# Output of a DFT surrogate (not simulated directly)

Calculations on NaGaCuPt3 (space group R-3m) with ML-r2SCAN meta-GGA yield a root mean square (RMS) electron velocity on the Fermi surface of 6.7 ×10⁵ m/s.